Rough figures, taken from calculations and perturbed at random

| Crystal | Space group | System | Theory | Remark | Result |
|---|---|---|---|---|---|
| 4H-SiC | - | germanium substituting for silicon paired with magnesium substituting for silicon | approximate HSE06 | - | transition level above valence band (+1/0) 0.27 eV |
| zinc-blende GaAs | - | Mg_Ga substitution next to selenium at an arsenic site | approximate HSE06 | - | binding energy (positive if they attract) (between neutral defects) 2.05 eV |
| rhombohedral LaAlO3 | - | Mg on Al's site | approximate HSE06 | - | E(+1/0) − E_VBM 0.52 eV |
| HfZrO4 | Pc | Ti_Hf-H_i complex, an ordered alloy | approximate HSE06 | - | +1/0 ionization level above the VBM 3.16 eV |
| silicon | - | Al on Si's site next to N on Si's site | approximate HSE06 | - | binding energy (positive if they attract) (Al_Si(-1) + N_Si(0) → Al_Si–N_Si(-1)) 1.29 eV |
| bulk 2H-WS2 | - | Cl_S-Cl_S complex | approximate HSE06 | - | ε(+1/0) above the valence band maximum 1.1 eV |
| monoclinic HfO2 | - | 1NN complex of Y occupying one Hf site with an empty O lattice site | approximate HSE06 | - | -1/-2 level relative to the VBM 5.39 eV |
| crystalline InGaZnO4, with Ga and Zn ordered in rows | - | Zn on the Ga sublattice adjacent to the Zn_Ga substitutional defect | approximate HSE06 | - | binding energy (positive if they attract) (Zn_Ga(-1) + Zn_Ga(-1) → Zn_Ga–Zn_Ga(-2)) -0.84 eV |
| ZrO2 | - | substitutional F on the O sublattice diffusing with a O vacancy carrying total charge +1, tetragonal | approximate r2SCAN | At the highest saddle the closed shell isn't the lowest electronic state | migration barrier (within the (0 0 1) plane) 1.4 eV |
| α-quartz SiO2 | P3221 | Mg_Si-F_i pair | approximate HSE06 | Mg_Si–F_i(-3) may not be converged; Mg_Si–F_i can rearrange into a lower defect; F_i can rearrange into a lower defect | binding energy (attraction positive) for Mg_Si(-2) + F_i(-1) → Mg_Si–F_i(-3) -1.08 eV |
| GeO2 | P3121 | K migration by the interstitial mechanism, α-quartz, charge +1 | approximate HSE06 | - | rate-limiting migration barrier (along [0 0 1]) 0.01 eV |
| bixbyite Sc2O3 | - | Co_i in the +1 charge state, unpaired electrons: 2 | approximate r2SCAN | - | activation energy for migration (in all three dimensions) 1.68 eV |